Machine-learning estimates (not first-principles results).

rhombohedral Al₆TeO₁₂ (space group R3̄), T = 300 K by ML-r²SCAN → lattice thermal conductivity κ_pure of isotopically pure material 18.1 W m⁻¹ K⁻¹